Estimates for ideal, clean interfaces

| Formula | Functional | Remark | Work of interfacial separation [J m⁻²] |
|---|---|---|---|
| orthorhombic RuB2(001) with a hexagonal Ru7B3(10-10) overlayer | ML-predicted r2SCAN+rVV10 | - | 5.23 |
| cubic CsPbF3(110) with a hexagonal LaGa2(10-11) overlayer | ML-predicted r2SCAN+rVV10 | this method failed a lab check: work of separation | 0.97 |
| WC-type ZrTe(11-20) with a B1 HoAs(100) overlayer | ML-predicted r2SCAN+rVV10 | - | 1.17 |
| Fm-3m KBr(100) on P4mm BaTiO3(100) | ML-predicted r2SCAN+rVV10 | - | 0.41 |